Rough figures, taken from calculations and perturbed at random

## diamond cubic Si in Fd-3m, nearest-neighbor pair of a missing Si atom and S replacing a Si atom
approximate HSE06 results
ε(0/-1) − E_V: 1.29 eV

## polar orthorhombic HfO2, La_Hf-Ta_Hf complex
approximate HSE06 results
remark: some electrons of La_Hf–Ta_Hf(-6) may be the host's own; La_Hf–Ta_Hf(-6) may not be converged; some electrons of Ta_Hf(-5) may be the host's own; Ta_Hf(-5) may not be converged
binding energy (positive if they attract) (Fermi level at the conduction band's bottom): -0.2 eV